# Predictions of a model fitted to DFT for known or invented materials (not simulated directly)

[ML-r²SCAN+rVV10] melt-quenched amorphous Hf0.85Nb0.15O2.075 (remark: a learned potential made the glass): E_form = -3.6 eV/atom
[ML-r²SCAN+rVV10] amorphous Zn38In37Zr25 oxide (remark: a learned potential made the glass): E_form = -2.3 eV/atom
[ML-r²SCAN+rVV10] amorphous Se65Zn32Sn3 oxide (remark: a learned potential made the glass): E_form = -1.3 eV/atom
[ML-r²SCAN+rVV10] melt-quenched amorphous Ge36Si21Te43 (remark: a learned potential made the glass): E_form = 0.1 eV/atom
[ML-r²SCAN+rVV10] amorphous Te57Zr35La8 oxide (remark: a learned potential made the glass): E_form = -2.2 eV/atom
[ML-r²SCAN+rVV10] melt-quenched amorphous Mg0.36Si0.23P0.22Al0.19O1.655 (remark: a learned potential made the glass): E_form = -2.9 eV/atom
[ML-r²SCAN+rVV10] melt-quenched amorphous Al0.63Hf0.24Y0.13O1.62 (remark: a learned potential made the glass): E_form = -3.4 eV/atom
[ML-r2SCAN] amorphous Ni42Co45W13 (remark: a learned potential made the glass): E_form = 0.2 eV/atom